Approximate values: calculated results with some random noise added.

With the approximate r²SCAN+rVV10 with HSE06 band edges functional, the φBn for Cu2SnTe3(010) on PtAs2(110) (remark: this method failed a lab check: a barrier's change between two metals on one substrate) works out to about 0.2 eV.
The approximate r²SCAN with HSE06 band edges φBn for GaN(0001) covered by ZrRu (remark: this method failed its lab check) is 0.04 eV.
In the case of diffusion of the Ta_Ti-V_Ti complex in hcp titanium (P6_3/mmc, no. 194), the energy of vacancy formation from approximate DFT-r2SCAN is about 2.37 eV.
In the approximate DFT-HSE06 description of Se on Si's site next to interstitial H in diamond cubic Si (Fd-3m), the pair binding energy (> 0 is attractive) for neutral defects is 2.0 eV.
Approximate DFT-r2SCAN | Sn substituting for Al, Ga or In at the In0.5Al0.5P/In0.5Ga0.5P(001) interface (0.78×10¹⁴ per cm²) | energy to transfer the dopant from the In0.5Al0.5P interior to the interface | -0.06 eV
The W_sep for Cu(001) on SiC(10−10) (4H structure) (remark: this method failed its lab check), according to approximate r²SCAN+rVV10, is about 3.34 J/m^2.
For H at an interstitial site adjacent to Ca substituting for Al (H_i–Ca_Al) in aluminum nitride, we find the approximate DFT-r2SCAN pair binding energy (> 0 is attractive) for (Ca_Al-H_i)[0] from Ca_Al[-1] + H_i[+1] to be 1.6 eV.
The approximate DFT-HSE06 energy to transfer the dopant from the In0.5Ga0.5P interior to the interface for the copper interstitial at the interface between In0.5Ga0.5P and the GaAs(001) substrate (1.56×10¹⁴ per cm²) is about 0.05 eV.
When Ti(10-11)/1L MoSe2 (remark: the sheet didn't stay whole) is treated with approximate r²SCAN+rVV10, the unrelaxed W_sep is 2.98 J/m^2.
Note that the approximate DFT-r2SCAN partition energy in Si0.5Ge0.5 relative to Ge for the Si0.5Ge0.5/Ge(001) heterojunction with an interfacial Ge or Si atom replaced by As (1.55×10¹⁴ per cm²) (remark: the alloy is an ordered stand-in) is about -0.17 eV.
As for F at an interstitial site adjacent to Ga substituting for In (F_i–Ga_In) in cubic indium(III) oxide (remark: Ga_In–F_i can rearrange into a lower defect; F_i can rearrange into a lower defect), the pair binding energy (> 0 is attractive) for (Ga_In-F_i)[0] from Ga_In[0] + F_i[0] with approximate PBE0 comes out at 0.17 eV.
The (+2/+3) triple donor level above the valence band that approximate PBE0 assigns to W substituting for In adjacent to Ga on the Zn site (WIn–GaZn) in monoclinic IGZO (P2/m, no. 10, an ordered alloy) is 2.28 eV.
The approximate r²SCAN (Ansatz, unrelaxed, k points: 4) change in n-type Schottky barrier height for the P-doped a-Co0.50Si0.50/Si contact (sample 1, dopant on Si site 1 in plane 5, with 4 Si neighbors) is about -0.8 eV.
With the approximate HSE06 (VASP, unrelaxed, spin orbit: False) functional, the change in n-type Schottky barrier height for wide sample 4 of the a-Ti0.50(Si,Ge)0.50/Si0.5Ge0.5 interface with the Ge atom at film site 11 replaced by In (coordination shell of 4 Ti, 2 Ge and 1 Si) works out to about 0.1 eV.
The approximate HSE06 + SOC value of the CBM of Si0.125Ge0.875 relative to In0.125Al0.875As for In0.125Al0.875As/Si0.125Ge0.875 on Ge(110) (remark: this method failed a lab check: barrier for electrons) is about 0.0 eV.
Turning to In substituting for Ge at the interface of amorphous Ti0.50(Si,Ge)0.50 on Si0.5Ge0.5 (plane 1, site 4, 3 Ti and 3 Si neighbors, wide sample 4), the approximate HSE06 (VASP, unrelaxed, spin orbit: False) ΔE_seg (bulk reference) amounts to -1.22 eV.
For diffusion of the Ni_Ta-V_Ta complex in bcc tantalum (Im-3m, no. 229), approximate DFT-r2SCAN gives the binding energy between a solute atom and a vacancy (positive if favourable) as about 0.38 eV.
